Surrogate-model predictions for materials that may not exist (not first-principles results):

compound	symmetry	theory	remark	minimum lattice thermal conductivity [W/(m K)]
Ag₅PdGa₄	P4/mmm	ML-r²SCAN	probably metallic, and in good metals electrons carry most of the heat	0.557